These calculated values have been blurred a little, so none is exact

approximate DFT-HSE06 run on α-Al2O3, complex formed by a Mg-on-Al substitution and a N-on-O substitution finished: charge-state transition level (0/-) referenced to the VBM = 1.89 eV
approximate DFT-HSE06 run on monoclinic HfO2, complex formed by a Sc-on-Hf substitution and a Sn-on-Hf substitution finished: charge-state transition level (-/3-) referenced to the VBM = 4.47 eV
approximate DFT-HSE06 run on β-Ga2O3 [C2/m], Ti on Ga's site next to Zr on Ga's site finished: binding energy (Ti(Ga) (q = +1) + Zr(Ga) (q = +1) → (Ti(Ga)–Zr(Ga)) (q = +2), > 0 is attractive) = -0.46 eV
approximate DFT-HSE06 run on baddeleyite (ZrO2), complex formed by a N-on-O substitution and an Y-on-Zr substitution finished: binding energy (N(O) (q = +5) + Y(Zr) (q = -1) → (N(O)–Y(Zr)) (q = +4), > 0 is attractive) = 1.12 eV
approximate DFT-HSE06 run on wurtzite GaN [P63mc], Li on Ga's site next to interstitial H finished: charge-state transition level (+/0) under the CBM = 3.41 eV
approximate DFT-HSE06 run on h-BN, complex formed by a Be-on-B substitution and a Mg-on-B substitution (remark: Be_B–Mg_B(-2) has rearranged away from the named sites) finished: binding energy (Be(B) (q = -1) + Mg(B) (q = -1) → (Be(B)–Mg(B)) (q = -2), > 0 is attractive) = -0.01 eV
approximate DFT-HSE06 run on wurtzite AlN [No. 186], Si-on-Al substitution finished: charge-state transition level (+/-) referenced to the VBM = 5.88 eV
approximate DFT-HSE06 run on 4H-SiC, complex formed by interstitial C and a H interstitial defect finished: binding energy (C(i) (q = +1) + H(i) (q = -1) → (C(i)–H(i)) (q = 0), > 0 is attractive) = 3.21 eV
approximate DFT-HSE06 run on HfZrO4 [No. 7], complex formed by a C-on-O substitution and an O vacancy, alloy in an ordered configuration finished: binding energy (C(O) (q = -2) + V(O) (q = +2) → (C(O)–V(O)) (q = 0), > 0 is attractive) = 1.24 eV
approximate DFT-HSE06 run on diamond cubic Si [No. 227], complex formed by a substitutional Au atom and a substitutional B atom finished: binding energy (Au(Si) (q = -1) + B(Si) (q = -1) → (Au(Si)–B(Si)) (q = -2), > 0 is attractive) = -0.65 eV